Ba4As2O in I4/mmm, No. 139 was studied in ML-r2SCANh, where its high-frequency dielectric constant equals 7.07.